Estimated by a model fitted to DFT

Task: estimate the ML-estimated HSE06 result for a complex of Fe at a Hf site and an extra, interstitial O atom in HfO2 in Pca21.
Answer: binding energy associated with Fe_Hf(0) + O_i(0) → Fe_Hf–O_i(0) 0.52 eV